# Estimates from a network trained on simulations for real and hypothetical materials (not first-principles results)

ML-r2SCAN with HSE06 band edges run on RhSi on 6H-SiC(0001) (remark: this method failed a lab check) finished: E_c − E_F at the interface = 1.36 eV